rubidium bismuth zirconium oxide (RbBi2ZrO6) [P21] was studied in ML-r2SCAN+U, where its bulk modulus K equals 71 GPa.
Within ML-r2SCAN with HSE06 band edges, the PtGe/GaN (0001) metal-semiconductor junction (remark: this method failed a lab check) is found to have a Schottky barrier to the conduction band of 1.36 eV.
The (0001) surface plane of hafnium phosphide (Hf5P3) [R-3m] was studied in ML-r2SCAN+rVV10, where its E_vac − EF equals 4.24 eV.
Be2In4OTe7 [P4/nmm] was studied in ML-r2SCAN+rVV10, where its heat of formation equals -0.59 eV per atom.
Sc(0001) on Zr-ended SrZrO3(101) (orthorhombic perovskite structure) was studied in ML-r2SCAN+rVV10 (remark: this method failed a lab check), where its separation work equals 2.03 J/m2.
Within ML-r2SCAN+rVV10, rhombohedral Ga2O3 (01-12) covered by LiCl (100) (remark: this method failed a lab check) is found to have an ideal work of separation (W_sep) of 0.97 J/m2.
Ac3Fe2O18Sc4Tm3 [Pmc21] was studied in ML-r2SCAN, where its mh equals 6.0 m_e.
the Be2Fe/GaP (100) metal-semiconductor junction was studied in ML-r2SCAN with HSE06 band edges (remark: this method failed a lab check), where its Schottky barrier to the conduction band equals 1.09 eV.
Within ML-r2SCAN+rVV10, C2Nb6Pd3S12Te4 [I-4m2] is found to have a plasma energy of 1.64 eV.
The (20-3) surface of Ir2SbO6 [C2/m] was studied in ML-PBEsol, where its E_surf equals 1.15 J/m2.
strontium chromium ruthenium selenide (Sr2CrRuSe6) [P63mc] was studied in ML-r2SCAN, where its bulk modulus K equals 49.3 GPa.
the La-Ni-In compound LaNiIn [Pnma] was studied in ML-r2SCAN, where its heat of formation equals -0.50 eV per atom.